# Predictions of a model fitted to DFT for known or invented materials

BiNiCo4YS9 (P-6) / ML-r2SCAN+rVV10 / mean imaginary part of the interband dielectric function from 800 to 2500 nm 14.7
InSc3N4 (Cm), interstitial H / ML-r2SCAN with HSE06 band edges (remark: further charges may be stable) / (+1/0) thermodynamic transition level below the conduction band edge 0.26 eV
CoCrTi6 (I4/mmm) / ML-r²SCAN (remark: probably metallic, and in good metals electrons carry most of the heat) / minimum phonon thermal conductivity 1.08 W/mK
Ga9Sc2Bi (P4/mmm) / ML-r²SCAN / real dielectric function ε_1(633 nm) -24.9